Surrogate-model predictions

| compound | functional | remark | work of separation W_sep [J/m2] |
|---|---|---|---|
| I4/mcm Cr5B3(001) on I4/mmm MoSi2(110) | surrogate r²SCAN+rVV10 | - | 5.3 |
| I4/mcm CuAl2(110) on P21/c HfO2(10-1) | surrogate r²SCAN+rVV10 | this method failed a lab check: work of separation | 1.3 |
| Fm-3m Co(111) on I4/mmm NbGa3(001) | surrogate r²SCAN+rVV10 | - | 3.74 |
| ZrC(100) deposited on Rb2Se(110) | surrogate r²SCAN+rVV10 | this method failed a lab check: work of separation | 0.47 |
| interface between Sc(0001) and MgO(110) | surrogate r²SCAN+rVV10 | this method failed a lab check: a work of adhesion's change between two substrates | 2.44 |
| Pm-3m Po(100) on R-3m RbPrSe2(10-11) | surrogate r²SCAN+rVV10 | this method failed a lab check: work of separation | 0.34 |
| Fm-3m Ir(111) on P63/mmc Ta3AlC2(0001) | surrogate r²SCAN+rVV10 | - | 6.43 |
| CaZn2As2(0001) deposited on Ba2ZnBi2(011) | surrogate r²SCAN+rVV10 | - | 0.76 |